Estimates for ideal, clean interfaces

* hexagonal Ru(0001)/rhombohedral SrCN<sub>2</sub>(01-12) interface: ML-predicted r2SCAN+rVV10 (remark: this method failed a lab check: work of separation) work of separation 1.01 J m-2
* orthorhombic BaPd(111)/cubic Pb(111) interface: ML-predicted r2SCAN+rVV10 work of separation 1.23 J m-2
* Pm-3m Sr3SnO(100) on I4/mmm Ba2ZrS4(001): ML-predicted r2SCAN+rVV10 (remark: this method failed a lab check: work of separation) work of separation 1.54 J m-2
* hexagonal MgB<sub>2</sub>(10-10)/cubic HfRu(110) interface: ML-predicted r2SCAN+rVV10 work of separation 4.51 J m-2
* Im-3m Nb(110) on P63/mmc MnAs(10-10): ML-predicted r2SCAN+rVV10 work of separation 2.85 J m-2
* orthorhombic NiSb<sub>2</sub>(110)/orthorhombic BaTiO<sub>3</sub>(100) interface: ML-predicted r2SCAN+rVV10 (remark: this method failed a lab check: work of separation) work of separation 0.92 J m-2
* Fd-3m NdMg2(100) on Pnma TiB(001): ML-predicted r2SCAN+rVV10 work of separation 3.52 J m-2
* In(101) on MgTiO3(10−14) (ilmenite structure): ML-predicted r2SCAN+rVV10 (remark: this method failed a lab check: a work of adhesion's change between two substrates) work of separation 0.47 J m-2
* cubic LiZnN(110)/cubic ZnRh<sub>2</sub>O<sub>4</sub>(110) interface: ML-predicted r2SCAN+rVV10 work of separation 2.23 J m-2
* Y(0001)/Ta<sub>3</sub>N<sub>5</sub>(110) interface: ML-predicted r2SCAN+rVV10 (remark: this method failed its lab check) work of separation 2.65 J m-2
* Pm-3m TmIn3(111) on P63mc ZnO(0001)B: ML-predicted r2SCAN+rVV10 (remark: this method failed a lab check: work of separation) work of separation 2.52 J m-2
* cubic LiZn(111)/hexagonal Zr(10-11) interface: ML-predicted r2SCAN+rVV10 work of separation 1.99 J m-2
* cubic HfRu(111)/cubic Rh<sub>2</sub>P(111) interface: ML-predicted r2SCAN+rVV10 work of separation 4.04 J m-2
* hexagonal Y<sub>5</sub>Si<sub>3</sub>(0001)/hexagonal Ti(0001) interface: ML-predicted r2SCAN+rVV10 work of separation 3 J m-2
* orthorhombic CrB<sub>4</sub>(101)/cubic C(100) interface: ML-predicted r2SCAN+rVV10 (remark: this method failed a lab check: work of separation) work of separation 5.77 J m-2
* cubic Po(100)/rhombohedral CrBr<sub>3</sub>(0001) interface: ML-predicted r2SCAN+rVV10 (remark: this method failed a lab check: work of separation) work of separation 0.37 J m-2